Neither calculated nor measured, every value below is a machine-learned model's estimate of what the named method would find. Some random noise has been added.

Within surrogate HSE06, the defect binding energy (pair and separate parts all uncharged, positive means bound) for a defect pair in TiO2 (P42/mnm) with C on the Ti sublattice next to an interstitial S atom comes to 1.7 eV.
For an interstitial N atom and Re at a site normally held by Hf in adjacent positions in the polar orthorhombic HfO2 lattice, the neutral binding energy (referenced to the two isolated neutral defects, positive if pairing is favoured) at the surrogate HSE06 level of theory is 2.4 eV.
Within surrogate HSE06, the neutral-pair binding energy (positive when the pair is more stable than its separate neutral parts) for an extra Li atom between lattice sites paired with the As-on-C substitution at nearest-neighbour distance in 4H-SiC comes to 0.3 eV.
Property: pair stabilization energy (energy saved by combining two neutral defects into a neutral complex); system: the nearest-neighbour pair of the As_Te substitutional defect and Nb occupying one Zn site in zinc-blende ZnTe; surrogate HSE06 value: 2.5 eV.
Method: surrogate HSE06; property: neutral-pair binding energy; structure: the As_O substitutional defect as a nearest neighbour of the Cr interstitial in SiO2 (P3221); value: 4.6 eV.
According to surrogate HSE06, the pair binding energy (neutral charge states, negative if unbound) for the Pt_Sn substitutional defect next to an extra Ru atom between lattice sites in SnO2 (P42/mnm) equals 2.27 eV.
